Machine-learning estimates, not calculations

Calculations on phosphorus on the nitrogen site next to phosphorus at a nitrogen site in hexagonal BN with surrogate HSE06 (remark: shallow levels aren't counted) yield a thermodynamic charge transition level (+1/0) from the valence band of 1.34 eV. With estimated HSE06, we obtain for the Sr_Hf-Te_O pair in monoclinic HfO2 in P21/c an association energy for Sr_Hf(-2) + Te_O(+4) → Sr_Hf–Te_O(+2) of 3.08 eV. Calculations on S on Si's site next to interstitial Li in zinc-blende SiC with ML-estimated HSE06 (remark: shallow levels aren't counted) yield a +2/+1 level relative to the VBM of 1.15 eV. With ML-HSE06, we obtain for an extra, interstitial chromium atom beside substitutional beryllium on the carbon sublattice in C in Fd-3m (remark: shallow levels aren't counted) a transition level above valence band (0/-1) of 3.62 eV. With ML-HSE06, we obtain for Ga substituting for Al paired with Te on the As sublattice at nearest-neighbour distance in zinc-blende AlAs an association energy for Ga_Al(0) + Te_As(+1) → Ga_Al–Te_As(+1) of 0.08 eV. Calculations on a nearest-neighbor pair of a Mo atom occupying a Ga site and a Cl atom occupying an O site in beta-Ga2O3 in C2/m with ML-predicted HSE06 yield a pair binding energy at total charge +1 of 0.02 eV. With surrogate HSE06, we obtain for Li on Ga's site next to Sr on Ga's site in wurtzite GaN in P63mc a binding energy evaluated at the conduction band's bottom of -0.73 eV. With surrogate HSE06, we obtain for a complex of Be in place of one Zr atom and substitutional Zn on the Zr sublattice in monoclinic ZrO2 a binding energy, neutral complex from neutral partners of 1.51 eV. With estimated HSE06, we obtain for the first-neighbour pair formed by a vacancy on the Ti sublattice and S at a site normally held by O in rutile TiO2 a binding energy, neutral complex from neutral partners of 4.18 eV. With ML-predicted HSE06, we obtain for the 1NN complex of a single Se atom replacing S with the Li_i defect in bulk 2H-WS2 a complex binding energy, Se_S(0) + Li_i(+1) → Se_S–Li_i(+1) of -0.09 eV. Calculations on the V_Al-V_Al complex in θ-Al2O3 in C2/m with ML-HSE06 (remark: shallow levels aren't counted) yield a +2/+1 level relative to the VBM of 0.39 eV. Calculations on the H interstitial immediately neighbouring Se substituting for Si in diamond cubic Si in Fd-3m with estimated HSE06 (remark: shallow levels aren't counted) yield a transition level above valence band (+1/0) of 1.04 eV. Calculations on Al on Ge's site next to C on Ge's site in alpha-quartz GeO2 with surrogate HSE06 yield a binding energy (positive if they attract) (Al_Ge(0) + C_Ge(0) → Al_Ge–C_Ge(0)) of 0.76 eV. Calculations on the Ge_Si-Cu_i complex in α-quartz SiO2 with estimated HSE06 yield a binding energy when E_F lies at the valence band's top of 0.04 eV. With ML-predicted HSE06, we obtain for Ta in interstitial configuration carrying total charge +1 in zinc-blende GaP a migration barrier of 1.5 eV. With ML-HSE06, we obtain for the nearest-neighbour pair of C occupying one Ge site and Sb occupying one Ge site in germanium a binding energy for C_Ge(0) + Sb_Ge(+1) → C_Ge–Sb_Ge(+1) of -0.05 eV.